Machine-learning estimates, not calculations

{"compound": "P4/mmm Sr2Nb5O9(001) on P-3m1 CaMg2Sb2(0001)", "method": "ML-r2SCAN+rVV10", "remark": "this method failed a lab check: work of separation", "work of interfacial separation [J/m2]": 1.2}